# Output of a DFT surrogate for possibly hypothetical materials (not first-principles results)

Crystal, Space group, Case, Theory, Remark, Result
cubic NiIrMgGa, F-43m, -, ML-DFT-r2SCAN, -, average volume per atom 13.4 Å3/atom
Zr3Ti18Mn16Ag2Ru3, P63/mmc, -, ML-DFT-r2SCAN, -, imaginary dielectric function ε2 (interband only) at 1 eV 47.0
orthorhombic Sc2S, Pnma, -, ML-DFT-r2SCAN, -, single-crystal elastic constant C44 57.7 GPa
BaSr2CaSb2O, I4mm, at 300 K, ML-r²SCAN+rVV10, -, phonon thermal diffusivity 1.83 mm²/s
tetragonal AgHg2AlSe4, I-42m, -, ML-r²SCAN and r²SCAN+rVV10, -, RI 2.99
PrN(100)/Ba2BiSbO6(01-12) stack, -, -, ML-r²SCAN+rVV10 with HSE06 band edges, 4f levels left out, band offset CBM(PrN) − CBM(Ba2BiSbO6) -1.20 eV
triclinic Sr4Sb2O, P-1, Gd atom occupying a Sr lattice site, ML-r²SCAN+rVV10 with HSE06 band edges, further charges may be stable; 4f levels left out, Ec − ε(0/+1) 0.04 eV
Sc3Hf3MnTe2, P-62m, -, ML-DFT-r2SCAN, -, AU 0.48
CaYHf6N8, Fm-3m, -, ML-DFT-r2SCAN, -, plasmonic quality factor −ε1/ε2 at 633 nm 4.90
Ga(010)/CaCO3(10−14) (calcite type) interface, -, -, ML-r²SCAN+rVV10, this method failed a lab check, adhesion work (no more than twice the surface energy of the metal) 0.455 J m-2
rhombohedral MgGa2GeO6, R3, -, ML-DFT-r2SCAN, -, "largest energy harvesting figure of merit e31,f²/ε 2.54 GPa"
cubic NbFe14Al, Pm-3m, -, ML-DFT-r2SCAN, -, atomisation energy per atom 4.75 eV per atom
hexagonal La6RuBi2, P-62m, -, ML-DFT-r2SCAN, -, magnetization 0.033 T
orthorhombic Co5Ni2Pt, Pmmn, -, ML-DFT-r2SCAN, -, current spin polarisation P 71 %
monoclinic CaMgSn2As4, C2/c, -, ML-r²SCAN+rVV10, -, E_coh with spin-orbit coupling 3.35 eV per atom
MnCoGe2, Pmmm, -, ML-DFT-r2SCAN, -, vibrational free energy at 50 K 32.6 meV atom⁻¹
monoclinic Si10H14P4S2, Cc, -, ML-r²SCAN+rVV10, -, density ρ 1.58 g/cm³
junction between In0.3125Al0.6875As0.6875Sb0.3125 and InGaAs (6.25% In) grown on Al0.8125Ga0.1875P(001), -, -, ML-HSE06 + SOC, -, estimated energy gap of In0.0625Ga0.9375As 1.28 eV
MnBi12Pd2Pt, Cm, -, ML-r²SCAN+rVV10, -, smallest intraband plasma frequency 2.83 eV
monoclinic Ba18CoPt6S3N4, C2/c, -, ML-DFT-r2SCAN, -, single-crystal elastic constant C12 23 GPa
monoclinic CuVF7, P2_1/m, -, ML-DFT-r2SCAN, -, birefringence δ 0.097
orthorhombic ZnPt2Ga8, Immm, -, ML-DFT-r2SCAN, -, N(EF) 0.268 per eV per atom
LaNiAl5, P4/mmm, -, ML-DFT-r2SCAN, -, N(EF) 0.333 per eV per atom
Cd8Ag16Ge8Te7Se24S, Cm, -, ML-r²SCAN+rVV10, -, lower limit of lattice thermal conductivity 0.388 W m-1 K-1
monoclinic Cr2Mn7Si2B9, C2/m, -, ML-DFT-r2SCAN, -, imaginary dielectric function ε2 (interband only) at 1.25 eV 32.9
rhombohedral CdMn3I8, R-3m, -, ML-r²SCAN+U+rVV10 shifted to the HSE06 gap, -, long-wavelength birefringence 0.051
tetragonal Ti2Te5, P4_2/nmc, -, ML-r²SCAN+rVV10, -, average volume per atom 27.6 Å3/atom
tetragonal Ir5S7, I4mm, -, ML-DFT-r2SCAN, -, average sound speed v_avg 3.09 km/s
MnCoAl2, R3m, -, ML-DFT-r2SCAN, -, absolute spin polarisation at the Fermi level 3.3 %
CaHI(001) on a ZrO2(112) (I4_1/amd) substrate, -, -, ML-r²SCAN+rVV10, -, interface dipole barrier -0.26 eV
trigonal Ba6Nb3In2Ga4O23, P31m, -, ML-DFT-r2SCAN, -, estimated Eg (with SOC) 0.06 eV
orthorhombic CCaZn10, Pmmm, -, ML-DFT-r2SCAN, -, imaginary dielectric function ε2 (interband only) at 5 eV 5.15